Machine-learning estimates, not calculations

## alpha-Al2O3 (space group No. 167), Si–Br defect pair (SiO–BrO)
estimated HSE06 hybrid DFT results
binding energy (positive if they attract) (Br_O(+1) + Si_O(-2) → Br_O–Si_O(-1)): 1.72 eV

## monoclinic Ga2O3, N–K defect pair (NO–KGa)
estimated HSE06 hybrid DFT results
binding energy (positive if they attract) (K_Ga(0) + N_O(+1) → K_Ga–N_O(+1)): 2.63 eV